* WBi2O6 [P21]: ML-hybrid DFT (HSE06) estimated energy band gap 3.5 eV
* LaMgInSe3 [P21/m]: ML-hybrid DFT (HSE06) estimated energy band gap 1.8 eV
* CsAg2VSe3S [Cmm2]: ML-G0W0 with spin-orbit coupling estimated energy band gap 1.9 eV
* Rb8Bi3Nb5O24 [R3]: ML-hybrid DFT (HSE06) estimated energy band gap 3.0 eV
* K2CoAs [Cmcm]: ML-HSEsol estimated energy band gap 1.3 eV
* SrMgBiMo3O8 [P4/nmm]: ML-hybrid DFT (HSE06) estimated energy band gap 0.9 eV
* Rb3ScSb2Te6 [C2/m]: ML-hybrid DFT (HSE06) estimated energy band gap 1.8 eV
* Y2AlV3F17 [P-1]: ML-hybrid DFT (HSE06) estimated energy band gap 0.8 eV
* YNAl2O6 [P21/c]: ML-DD-RSH-CAM with spin-orbit coupling estimated energy band gap 6.4 eV
* ZnMn3F8 [Pmm2]: ML-hybrid DFT (HSE06) estimated energy band gap 4.6 eV
* KMg4Sb3 [P4/mmm]: ML-evGW0 estimated energy band gap 1.8 eV
* Sr3CaV7CrO18 [Pm]: ML-hybrid DFT (HSE06) estimated energy band gap 1.5 eV
* C16H12BrN3S [P-1]: ML-hybrid DFT (HSE06) estimated energy band gap 3.4 eV
* IrSn3S [P4/nmm]: ML-hybrid DFT (HSE06) estimated energy band gap 0.0 eV
* RbMn2VMoO8 [P-1]: ML-hybrid DFT (HSE06) estimated energy band gap 3.2 eV
* La3CS2 [C2/c]: ML-hybrid DFT (HSE06) estimated energy band gap 0.0 eV
* SrRu3O12 [R3c]: ML-hybrid DFT (HSE06) estimated energy band gap 0.2 eV
* FrBiCdCl6 [P312]: ML-hybrid DFT (HSE06) estimated energy band gap 4.9 eV
* C8H4FSnO2 [P21/c]: ML-hybrid DFT (HSE06) estimated energy band gap 3.0 eV
* K2Po(OH)6 [R-3]: ML-hybrid DFT (HSE06) estimated energy band gap 4.1 eV
* Ru3ZnGe2 [Pmmn]: ML-hybrid DFT (HSE06) estimated energy band gap 0.0 eV
* Ba3P2S8 (barium orthothiophosphate) [R-3m]: ML-hybrid DFT (HSE06) estimated energy band gap 2.9 eV
* La4Pt3Si [P4mm]: ML-hybrid DFT (HSE06) estimated energy band gap 0.0 eV
* Tm12Al11AsN24 [Pm]: ML-GW (G0W0@r2SCAN) (remark: 4f levels left out) estimated energy band gap 2.7 eV
* Ga3AsS3 [Pc]: ML-hybrid DFT (HSE06) estimated energy band gap 2.2 eV
* Cu3MoN4 [Pmm2]: ML-hybrid DFT (HSE06) estimated energy band gap 0.0 eV
* SrTiN2 [Pmmn]: ML-hybrid DFT (HSE06) estimated energy band gap 1.8 eV
* Rb2Np2USeS13 [P21/c]: ML-hybrid DFT (HSE06) estimated energy band gap 2.0 eV
* InGeF7 [P21/c]: ML-hybrid DFT (HSE06) estimated energy band gap 6.0 eV
* Sr2PbO4 [Pbam]: ML-hybrid DFT (HSE06) estimated energy band gap 2.7 eV
* Sr3TeO3 [R-3]: ML-hybrid DFT (HSE06) estimated energy band gap 2.0 eV
* Sn2TiO6 [P21/c]: ML-DD-RSH-CAM with spin-orbit coupling estimated energy band gap 4.8 eV